AgPd4S8 (F-43m) was studied in ML-r2SCAN, where its K0 equals 70 GPa. Within ML-r2SCAN, MgSc3GeN5 (P-1) is found to have a K0 of 185 GPa. Within ML-r2SCAN, ordered CaSn0.5Si1.5Pt2 (P-4m2) is found to have a K0 of 129 GPa. Gd3Ni9GeB2N6 (Pmm2) was studied in ML-PBEsol, where its K0 equals 202 GPa. Within ML-r2SCAN, Ca2Mg3Al (R-3m) is found to have a K0 of 36.8 GPa. HfFe2Pd8O (F-43m) was studied in ML-r2SCAN, where its K0 equals 182 GPa. Ba2ScPd3Sn4 (P-4m2) was studied in ML-r2SCAN, where its K0 equals 67 GPa. Within ML-r2SCAN, Y3ScPd4 (Pmmm) is found to have a K0 of 100 GPa.